Estimates, from a fitted model

For each compound: ML-estimated fundamental gap [eV]; ML-estimated volume per atom [Å^3]; ML-estimated melting point T_m [K]
Al2Ag2Bi1.94Sb0.06Se3Cl8 | 2.0 26.7 677
V0.95Pb2I0.05O3F2 | 3.0 15.53 1105
NbGaSr2S6 | 1.8 22.5 1344
tetragonal Cu1.88Tl0.12ZnBiSe4 (I-4, tetragonal) | 1.0 23.8 986
Cd3YAs3 | 0.57 24.5 1276
Fe4GeSe7 | 0.56 19.91 1178
CsNi0.9Zn0.1Cl3 | 3.4 26.3 975
As2Cl2Fe3O9 | 2.3 14.26 1108